Calculated results with some random noise added

We ran approximate hybrid DFT (HSE06) on a lutetium–vacancy defect pair (Lu_Hf–V_O) in monoclinic HfO2 and found that its ε(+/0) − E_v is 3.81 eV.

We ran approximate hybrid DFT (HSE06) on an oxygen–phosphorus defect pair (O_S–P_S) in molybdenite (MoS2) [#194] and found that its binding energy of the complex for (O_S-P_S)⁰ from O_S⁰ + P_S⁻ + h⁺ (positive = bound) is 0.2 eV.

When a phosphorus–hydrogen defect pair (P_Si–H_i) in 4H-SiC [#186] is calculated with approximate hybrid DFT (HSE06), the binding energy of the complex for (P_Si-H_i)⁰ from P_Si⁺ + H_i⁻ (positive = bound) is 1.18 eV.

When N on O's site next to S on O's site in α-quartz SiO2 [P3221] is calculated with approximate hybrid DFT (HSE06) (remark: the host may rearrange around N_O–S_O(+2)), the ε(2+/+) − E_v is 0.72 eV.

We ran approximate hybrid DFT (HSE06) on a boron–boron defect pair (B_Ge–B_Ge) in Ge and found that its binding energy of the complex for neutral pair from neutral constituents (positive = bound) is -0.84 eV.

When a magnesium–nitrogen defect pair (Mg_Cu–N_O) in cuprite Cu2O is calculated with approximate hybrid DFT (HSE06) (remark: Mg_Cu–N_O(0) has rearranged away from the named sites), the binding energy of the complex for (Mg_Cu-N_O)⁰ from Mg_Cu⁺ + N_O⁻ (positive = bound) is 1.15 eV.

We ran approximate hybrid DFT (HSE06) on molybdenum hopping between interstitial positions in rutile GeO2 (q=+2, unpaired electrons: 2) and found that its barrier to migration in the [0 0 1] direction is 1.68 eV.

We ran approximate hybrid DFT (HSE06) on C on O's site next to Zr on Ga's site in beta-Ga2O3 [C2/m] and found that its E_c − ε(+/-) is 1.24 eV.

We ran approximate hybrid DFT (HSE06) on C on O's site next to interstitial F in monoclinic ZrO2 [P21/c] (remark: C_O–F_i(+2) can rearrange into a lower defect; C_O–F_i(0) can rearrange into a lower defect; the host may rearrange around C_O–F_i(0); C_O–F_i can rearrange into a lower defect) and found that its ε(2+/0) − E_v is 3.43 eV.

We ran approximate hybrid DFT (HSE06) on a hafnium–yttrium defect pair (Hf_Al–Y_Al) in AlN and found that its binding energy of the complex for (Hf_Al-Y_Al)⁰ from Hf_Al⁰ + Y_Al⁰ (positive = bound) is 0.62 eV.

When C on As's site next to a vacancy of As in zinc-blende GaAs [F-43m] is calculated with approximate hybrid DFT (HSE06), the ε(0/2-) − E_v is 1.39 eV.

We ran approximate hybrid DFT (HSE06) on a vacancy–vacancy defect pair (V_Ca–V_F) in fluorite CaF2 (remark: the host may rearrange around v_Ca–v_F(+2); a lower state of v_Ca–v_F(+2) may be missing; the host may rearrange around v_Ca–v_F(+1)) and found that its ε(2+/+) − E_v is 0.25 eV.